## a-HfTaOx (Hf:Ta = 78:22)
ML-r²SCAN with HSE06's shift results
remark: a learned potential made the glass; this method failed a lab check
estimated Tauc gap: 4.99 eV

## C7H6N4Zn (C2/c), N on Zn's site
ML-HSE results
remark: further charges may be stable
transition level above valence band (+1/0): 1.53 eV

## Ga0.3125Al0.6875As–germanium heterointerface grown on GaSb(001)
ML-HSE06 + spin-orbit coupling results
remark: this method failed a lab check
hole barrier from the first layer into the second: -0.82 eV

## HfYBr (P4/nmm), neutral Br vacancy, Br-rich
ML-r²SCAN results
defect formation energy: 3.42 eV